Machine-learning estimates, not calculations

ML-predicted r2SCAN+rVV10 run on V(110) in contact with Pd-ended delafossite-structured PdCoO2(0001) (remark: this method has passed no lab check, and failed one on pairs that react) finished: work of separation = 6.56 J/m²
ML-predicted r2SCAN+rVV10 run on Cu3Au(111) on ZnF2(100) (rutile structure) (remark: this method has passed no lab check, and failed one on pairs that react) finished: work of separation = 0.6 J/m²
ML-predicted r2SCAN+rVV10 run on β-BeO2H2(001) with a tetragonal MoSi2(001) overlayer (remark: this method failed a lab check: work of separation) finished: work of separation = 1.1 J/m²
ML-predicted r2SCAN+rVV10 run on trigonal MgI2(0001) with a δ-Ni2Si(100) overlayer (remark: this method failed a lab check: work of separation) finished: work of separation = 0.52 J/m²
ML-predicted r2SCAN+rVV10 run on tetragonal Mo2B(001) with a cubic Co2MnGa(100) overlayer finished: work of separation = 5.98 J/m²
ML-predicted r2SCAN+rVV10 run on orthorhombic TlI(010) with a hexagonal NiSb(0001) overlayer (remark: this method failed a lab check: work of separation) finished: work of separation = 1.17 J/m²
ML-predicted r2SCAN+rVV10 run on hexagonal Pt2Si3(0001) with a cubic TiN(100) overlayer finished: work of separation = 1.52 J/m²
ML-predicted r2SCAN+rVV10 run on hexagonal MoN(10-10) with a cubic YPd3(110) overlayer finished: work of separation = 3.01 J/m²